| compound | symmetry | functional | lowest Drude plasma frequency [eV] |
|---|---|---|---|
| Ba14Pt6C3 | P3m1, no. 156 | ML-r2SCAN | 1.11 |
| Ba2CuTaTe5 | C2/m, no. 12 | ML-r2SCAN | 0.60 |
| Al6V2Ga16Pd3 | I-4m2 | ML-r2SCAN | 1.90 |
| Ir3RhW12 | Fmmm | ML-r2SCAN | 5.21 |